Values estimated by a neural network for materials that may not exist (not calculations).

[ML-r2SCAN+rVV10] C10H11NO3S (P-1): bulk modulus divided by modulus of rigidity = 2.24